These calculated values have been blurred a little, so none is exact

A Ti–Al defect pair (Ti_Hf–Al_Si) in hafnon (HfSiO4) was studied in approximate HSE06, where its pair binding energy (energy released on pairing) for (Al_Si-Ti_Hf)^• formed from Al_Si^• + Ti_Hf^× equals 0.5 eV.
Ta on Hf's site next to interstitial N in monoclinic HfO2 in P21/c was studied in approximate HSE06 (remark: Ta_Hf–N_i can rearrange into a lower defect; N_i(-3) can rearrange into a lower defect; the host may rearrange around N_i(-3); N_i can rearrange into a lower defect), where its pair binding energy (energy released on pairing) for (Ta_Hf-N_i)′′′ formed from Ta_Hf^× + N_i′′′ equals -0.06 eV.
Within approximate HSE06, a Sn–N defect pair (Sn_Ga–N_O) in monoclinic Ga2O3 is found to have a pair binding energy (energy released on pairing) for Fermi energy at the conduction band edge of 1.06 eV.
Within approximate HSE06, a Li–Be defect pair (Li_Al–Be_Al) in wurtzite AlN in No. 186 is found to have a trap level E_t − E_v (0/+1) of 0.33 eV.
Within approximate r2SCAN, W migration by the interstitial mechanism in SiC in F-43m (3C, charge +1, unpaired electrons: 1) is found to have a three-dimensional migration energy of 1.25 eV.
Within approximate HSE06, a Zn–F defect pair (Zn_Ga–F_N) in wurtzite GaN is found to have a pair binding energy (energy released on pairing) for neutral pair from neutral constituents of 3.47 eV.
A F–Cl defect pair (F_O–Cl_O) in α-Al2O3 was studied in approximate HSE06 (remark: a lower state of Cl_O–F_O(+3) may be missing), where its pair binding energy (energy released on pairing) for (Cl_O-F_O)^••• formed from Cl_O^• + F_O^• + h⁺ equals 0.13 eV.
A N–B defect pair (N_O–B_Si) in alpha-quartz SiO2 in No. 154 was studied in approximate HSE06, where its pair binding energy (energy released on pairing) for Fermi energy at mid-gap equals 0.5 eV.
Interstitial N (N_i) diffusion in tetragonal ZrO2 in No. 137 (q=-3) was studied in approximate r2SCAN (remark: With this defect the whole of the smaller supercell can distort from the tetragonal structure, and fall in r2SCAN by 1.6 eV; The lowest form's or the saddle's largest moves, in the smaller cell and then in HSE06, add up to over 0.8 Å, so HSE06's value is less sure), where its three-dimensional migration energy equals 1.6 eV.
A H–Hf defect pair (H_i–Hf_In) in bixbyite In2O3 was studied in approximate HSE06, where its pair binding energy (energy released on pairing) for neutral pair from neutral constituents equals -0.15 eV.
Within approximate r2SCAN, interstitial Si (Si_i) diffusion in zinc-blende GaAs in No. 216 (q=0) is found to have a three-dimensional migration energy of 0.65 eV.
Within approximate HSE06, a Si–Ga defect pair (Si_i–Ga_Si) in diamond cubic Si in No. 227 (remark: Ga_Si–Si_i(+1) has rearranged away from the named sites) is found to have a pair binding energy (energy released on pairing) for (Ga_Si-Si_i)^• formed from Ga_Si′ + Si_i^•• of 1.74 eV.